Surrogate-model predictions

crystal, space group, method, slope of E_g versus pressure [meV/GPa]
MgNi₃O₇, R3̄, ML-r2SCAN+U, -4
Hf₂VSnPt₂O₁₂, P1, ML-r2SCAN+U, 0
Ba₂SeO₅, Fmm2, ML-r2SCAN, 21
InFeMoO6, Pcca, ML-r2SCAN, 0
Ni₂Fe₃V(TaO₄)₆, R3, ML-r2SCAN+U, 5
SnCd₂Se₃, Pm, ML-r2SCAN+rVV10, -39
NaMgGaF₆, C2/c, ML-r2SCAN, 70
RaSc₂O₄, Cmcm, ML-r2SCAN, -6
Mn₄Al₆O₁₃, I4̄3m, ML-r2SCAN, 9
Na3BN2, P21/c, ML-r2SCAN, 87
V₃Ni₂Ag₄F₂₀, P2/m, ML-r2SCAN+U, -24
KAs, P2₁/c, ML-r2SCAN, 82
CaAgOF, P4/nmm, ML-r2SCAN, 15
K₃IrO₂(CN)₄, P1̄, ML-r2SCAN, -60
Bi₂CuTiO₆, C2/c, ML-r2SCAN+U, -15
P2S3O12, P1, ML-r2SCAN+rVV10, 46